Machine-learning estimates (not calculations).

When the (110) surface plane of monoclinic Cd3Mg2TeS4 (Cm) is calculated with ML-r2SCAN+rVV10, the ionization potential is 5.91 eV. We ran ML-DFT (r2SCAN) on the (101) surface plane of monoclinic AlBe2GeSiN5 (P21) and found that its ionization potential is 5.98 eV. We ran ML-r2SCAN+rVV10 on the (01-1) surface plane of triclinic C3H11ClNOP (P-1) and found that its ionization potential is 6.23 eV. When the (010) surface plane of monoclinic Tm3RbCs2F12 (Cm) is calculated with ML-r2SCAN+rVV10 (remark: 4f levels left out), the ionization potential is 7.31 eV. We ran ML-DFT (r2SCAN) on the (001) surface plane of tetragonal Sn2CdBeAs4 (I-42m) and found that its ionization potential is 5.04 eV. When the (114) surface plane of tetragonal Ti15PdPb16O48 (I4mm) is calculated with ML-DFT (r2SCAN), the ionization potential is 5.34 eV. When the (100) surface plane of orthorhombic VNi2BO6 (Pnma) is calculated with ML-DFT (r2SCAN), the ionization potential is 6.75 eV. When the (211) surface of K3PoF (Pm-3m) is calculated with ML-r2SCAN+rVV10, the ionization potential is 2.87 eV. We ran ML-DFT (r2SCAN) on the (001) surface of Sc2HgPd3Se10 (P1) and found that its ionization potential is 5.57 eV. We ran ML-DFT (r2SCAN) on the (100) surface of SrBi2Nb2O9 (Cmc21) and found that its ionization potential is 7.57 eV. When the (10-1) surface of PbSnV2O8 (C2/m) is calculated with ML-DFT (r2SCAN), the ionization potential is 7.61 eV. We ran ML-DFT (r2SCAN) on the (110) surface plane of orthorhombic Hf3O3N2 (Cmcm) and found that its ionization potential is 5.58 eV.